Machine-learning estimates, not calculations

ML-predicted r²SCAN+rVV10 run on tetragonal SrO2(001) with a cubic SrPd2(100) overlayer (remark: this method failed a lab check: work of separation) finished: interface separation energy = 1.41 J/m2
ML-predicted r²SCAN+rVV10 run on hexagonal VP(10-10) with a cubic PtAl(100) overlayer finished: interface separation energy = 2.2 J/m2